{"formula": "orthorhombic Li2CuVSe2S2", "sg": "Pmn21", "xc": "ML-r²SCAN+rVV10", "G [GPa]": 11.1}